Crystal; Method; Remark; Threshold voltage shift [V]
amorphous SiO2/HfO2 with an oxide layer of 75% C and 25% Mg; ML-DFT-r2SCAN; "a learned potential made the glass; this method failed a lab check; the HfO2 is largely crystalline"; -0.54